Machine-learning estimates, not calculations

face-centered cubic Au (110) grown on hexagonal CuS (0001) was studied in surrogate r2SCAN+rVV10, where its work of separation (WoS) equals 1.5 J/m^2.
Fm-3m CsH(100) on P63/mmc SrAgP(10-12) was studied in surrogate r2SCAN+rVV10, where its work of separation (WoS) equals 0.7 J/m^2.
Within surrogate r2SCAN+rVV10, normal spinel MgIn2S4 (100) grown on cubic C (100) is found to have a work of separation (WoS) of 3.1 J/m^2.
Im-3m Nb(110) on I4/mcm TiSb2(101) was studied in surrogate r2SCAN+rVV10, where its work of separation (WoS) equals 3.3 J/m^2.
Within surrogate r2SCAN+rVV10, GdFeO3-type SrRuO3 (010) grown on cubic SrO (100) (remark: this method failed a lab check: work of separation) is found to have a work of separation (WoS) of 1.4 J/m^2.
orthorhombic ZnGeN2 (010) grown on monoclinic ScAl3N4 (010) [wurtzite (11-20)] was studied in surrogate r2SCAN+rVV10, where its work of separation (WoS) equals 4.3 J/m^2.
cubic Laves phase YRh2 (100) grown on γ-Ni (100) was studied in surrogate r2SCAN+rVV10, where its work of separation (WoS) equals 3.5 J/m^2.
Within surrogate r2SCAN+rVV10, B2 SmRh (100) grown on C11b TaNi2 (001) is found to have a work of separation (WoS) of 4.3 J/m^2.
hexagonal MoP (10-10) grown on hexagonal CdSe (11-20) was studied in surrogate r2SCAN+rVV10 (remark: this method failed a lab check: work of separation), where its work of separation (WoS) equals 0.8 J/m^2.
Within surrogate r2SCAN+rVV10, hexagonal Ti2AlC (0001) grown on cubic Nb3Sn (110) is found to have a work of separation (WoS) of 3.9 J/m^2.
Pnnm CuSe2(010) on Fm-3m PtIn2(110) was studied in surrogate r2SCAN+rVV10, where its work of separation (WoS) equals 1.3 J/m^2.
Within surrogate r2SCAN+rVV10, face-centered cubic Al (110) grown on antifluorite Ir2P (100) is found to have a work of separation (WoS) of 5.7 J/m^2.
P-3m1 Sc2C(10-10) on P21/c LaTaO4(001) was studied in surrogate r2SCAN+rVV10 (remark: this method failed a lab check: work of separation), where its work of separation (WoS) equals 2.4 J/m^2.
cubic InP (111)A grown on hexagonal Na3P (0001) was studied in surrogate r2SCAN+rVV10, where its work of separation (WoS) equals 1 J/m^2.
body-centered cubic W (110) grown on CaF2-type NiSi2 (110) was studied in surrogate r2SCAN+rVV10, where its work of separation (WoS) equals 4.4 J/m^2.
cubic LaMg (100) grown on tetragonal Mo2B (001) was studied in surrogate r2SCAN+rVV10, where its work of separation (WoS) equals 3.3 J/m^2.
CaF2 (110) covered by Fe (110) was studied in surrogate r2SCAN+rVV10 (remark: this method failed a lab check: a work of adhesion's change between two substrates), where its interfacial cleavage energy equals 0.6 J/m^2.
cubic LaMg (110) grown on CsCl-type TbMg (110) was studied in surrogate r2SCAN+rVV10, where its work of separation (WoS) equals 1.8 J/m^2.
cubic TiN (100) grown on trigonal Ge2Sb2Te5 (0001) was studied in surrogate r2SCAN+rVV10 (remark: this method failed a lab check: work of separation), where its work of separation (WoS) equals 0.6 J/m^2.
cubic Ir (100) grown on face-centered cubic Pt (110) was studied in surrogate r2SCAN+rVV10, where its work of separation (WoS) equals 5.2 J/m^2.
Within surrogate r2SCAN+rVV10, body-centered cubic Ta (110) grown on FeB-type TiB (001) is found to have a work of separation (WoS) of 4.9 J/m^2.
Fm-3m Ni(100) on R-3m LiCoO2(0001) was studied in surrogate r2SCAN+rVV10 (remark: this method failed a lab check: work of separation), where its work of separation (WoS) equals 1 J/m^2.
V-terminated V2AlC (0001) covered by Pd (001) was studied in surrogate r2SCAN+rVV10 (remark: this method has passed no lab check, and failed one on pairs that react), where its interfacial cleavage energy equals 5.2 J/m^2.
B1 NdTe (100) grown on cubic RuTe2 (100) was studied in surrogate r2SCAN+rVV10 (remark: this method failed a lab check: work of separation), where its work of separation (WoS) equals 1.2 J/m^2.